Approximate values from a learned model for possibly hypothetical materials (not first-principles results).

Within ML-r2SCAN+rVV10 with HSE06 band edges, the Sc4C3(100)/HgCdTe2(100) [zincblende (110)] heterojunction is found to have a valence-band edge of Sc4C3 above that of HgCdTe2 of 0.94 eV. SrSO3 (Ama2) was studied in ML-DFT-r2SCAN, where its formation energy per atom equals -2.32 eV/atom. amorphous Si–Y–O–N (37.7 at.% Si, 3.3 at.% Y, 16.5 at.% O and 42.5 at.% N) was studied in ML-r2SCAN+rVV10 (remark: a learned potential made the glass), where its formation energy E_f equals -1.60 eV/atom. Fm-3m Na2O(110) on Ia-3 Gd2O3(110) was studied in ML-r2SCAN+rVV10 (remark: this method failed a lab check), where its work of separation equals 1.66 J m-2.